Approximate values from a learned model for real and hypothetical materials.

the Ce (111)–Mg-terminated cubic perovskite-type KMgF3 (001) interface was studied in ML-r²SCAN+rVV10 (remark: this method failed a lab check), where its work of separation equals 0.68 J/m². Within ML-r²SCAN+rVV10, Pb(001) on MgTiO3(10−14) (ilmenite structure) (remark: this method failed a lab check) is found to have a work of separation of 0.40 J/m². the Ca (001)–X1 oxyorthosilicate-type La2SiO5 (−101) interface was studied in ML-r²SCAN+rVV10 (remark: this method failed a lab check), where its work of separation equals 0.93 J/m². Within ML-r²SCAN+rVV10, the Fe (110)–Ti-terminated Mn5Si3-type Ti5Si3 (0001) interface (remark: this method failed a lab check) is found to have a work of separation of 3.66 J/m². Within ML-r²SCAN+rVV10, Mg(0001) on GaN(10−10) (wurtzite structure) (remark: this method failed a lab check) is found to have a work of separation of 1.75 J/m². the Pt3Sn (111)–Re-terminated rhenium diboride-type ReB2 (0001) interface was studied in ML-r²SCAN+rVV10 (remark: this method failed a lab check), where its work of separation equals 4.37 J/m². the Sn (100)–V-terminated aluminium diboride-type VB2 (0001) interface was studied in ML-r²SCAN+rVV10 (remark: this method failed a lab check), where its work of separation equals 3.45 J/m². the Li (110)–Sr-terminated orthorhombic perovskite-type SrHfO3 (010) interface was studied in ML-r²SCAN+rVV10 (remark: this method failed a lab check), where its work of separation equals 0.92 J/m².